A machine-learned model estimated all of the following values to approximate the stated functional; they are not calculations or measurements. Some random noise has been added.

For reference, the ML-estimated HSE06 neutral binding energy (referenced to the two isolated neutral defects, positive if pairing is favoured) for a single Li atom replacing Ge and one As atom in place of a host Si atom in adjacent positions in the SiGe, ordered as zinc blende (the real alloy is random) lattice is 2.3 eV.
Within ML-estimated HSE06, the defect-pair binding energy (all species neutral, positive for attraction) for the nearest-neighbour pair of O at a site normally held by Ge and a single P atom replacing Si in SiGe, ordered as zinc blende (the real alloy is random) comes to 1.26 eV.
The ML-estimated HSE06 number for the interstitial binding energy (relative to the existing neutral cluster and a distant neutral interstitial, positive if bound) of the defect in silicon made by adding one Ag atom in an interstitial position to a dopant-vacancy complex of composition In3V is 2.4 eV.
As for vanadium at a site normally held by Ge next to Pd substituting for Ge in SiGe (F-43m), the complex binding energy (sum of the two neutral formation energies minus that of the neutral pair) with ML-estimated HSE06 comes out at 1.20 eV.
For a single B interstitial bound to a dopant-vacancy complex of composition Sn4V in Si (Fd-3m), ML-estimated HSE06 gives the capture energy (drop in energy on adding one neutral interstitial to the neutral cluster) as about 4.30 eV.
Density functional theory with ML-estimated HSE06 puts the neutral complex binding energy for a single Na atom replacing Si as a nearest neighbour of Nb occupying one Si site in Si (Fd-3m) at about 2.98 eV.
At the ML-estimated HSE06 level, the neutral-state binding energy for an extra Li atom between lattice sites with P occupying one Si site as its nearest neighbour in Si is 0.4 eV.
With the ML-estimated HSE06 functional, the total complex binding energy (summed formation energies of the neutral constituents minus that of the neutral cluster) for the vacancy-dopant cluster P2Zn2V in germanium works out to 5.09 eV.
Estimated binding energy (separated minus paired, all defects neutral) for SiGe (F-43m) containing a single Zn interstitial and Nb at an interstitial site as nearest neighbours (ML-estimated HSE06): 0.95 eV.
If ML-estimated HSE06 is used for the 1NN complex of Y on a host lattice site with Zr at an interstitial site in Si (remark: all defects neutral), the resulting defect-defect binding energy is 2.3 eV.
Turning to La substituting for Ge paired with the Zn-on-Ge substitution at nearest-neighbour distance in germanium, the ML-estimated HSE06 pairing energy (isolated neutral defects minus neutral pair, positive if bound) amounts to 1.3 eV.
Modelling an interstitial Ag atom with B at an interstitial site as its nearest neighbour in SiGe, ordered as zinc blende (the real alloy is random) (remark: all defects neutral) with ML-estimated HSE06, one finds that the defect-pair binding energy is 1.1 eV.
If you need the defect binding energy (pair and separate parts all uncharged, positive means bound) for the nearest-neighbour pair of one Au atom in an interstitial position and a single Sr atom replacing Ge in SiGe (F-43m), ML-estimated HSE06 gives 2.65 eV.
